Estimates, from a fitted model

Subject: Hf0.056Mg0.0448Al0.888Zn0.0112N ML-estimated elastic stiffness c_33
Hi, the value is 368 gigapascals.